A fitted model's guesses for possibly hypothetical materials:

[ML-r2SCAN] V₂Nb₁₃GeB₄ [#191]: plasma frequency = 2.73 eV
[ML-r2SCAN+rVV10] a-In₀.₅₂Nb₀.₂₃Al₀.₁₄Si₀.₁₁O₁.₇₈₅ (remark: a learned potential made the glass): formation energy = -2.42 eV/atom
[ML-r2SCAN+rVV10] SnTh₄Y₂Te₁₂ [#2]: predicted band gap = 1.14 eV
[ML-r2SCAN+rVV10] a-SiBaBOxNy (Si:Ba:B = 71:15:14, O:N = 88:12) (remark: a learned potential made the glass): density = 2.91 g/cm³
[ML-r2SCAN] Tc₃Np₂Ge₄ [#14]: plasma frequency = 1.60 eV
[ML-r2SCAN] InAsF6 [R-3] (remark: without LO-TO splitting): top optical phonon = 659 cm-1
[an ML model of a learned potential] a-AlLaOxNy (Al:La = 74:26, O:N = 72:28): density = 4.15 g/cm³
[ML-r2SCAN+D4] SnCo₂Ti₂Te [#122], (110) facet: surface energy = 1.96 J/m2
[ML-r2SCAN+rVV10] KGe2Te5PbW [P2221]: hole mass = 1.00 m_e
[ML-r2SCAN+rVV10] a-In₀.₀₇Ge₀.₅₁Sb₀.₂₅Se₀.₁₇ (remark: a learned potential made the glass): formation energy = 0.02 eV/atom
[ML-r2SCAN+rVV10] SnMgAs₂ [#122]: mean linear thermal expansion at 300 K = 4.6 ppm/K
[ML-r2SCAN+rVV10] RuAu₂Te₃ [#15]: energy of formation = -0.06 eV/atom
[ML-r2SCAN] VHo₃Se₂ [#71], neutral Se vacancy defect (Va(Se)), in the selenium-rich limit: defect formation energy = 4.87 eV
[ML-r2SCAN] Y7Sc3Zn2Te8 [I-4m2]: shear modulus = 37.0 GPa
[ML-r2SCAN] AgSnLaO4 [Imma]: mean electron mass = 0.38 m_e
[ML-r2SCAN] Hf [P6/mmm], dilute Zr solute: heat of solution from its element = 0.09 eV